Estimated by a model fitted to DFT

We ran surrogate HSE on F on the O site neighboring Ta on the Al site (FO–TaAl) in corundum (Al2O3) (remark: shallow levels aren't counted) and found that its transition level above valence band (+2/+1) is 5.2 eV. When Fe interstitial migration in polar orthorhombic HfO2 [Pca21] (+2 charge state) is calculated with ML-predicted r²SCAN, the migration barrier is 2.64 eV.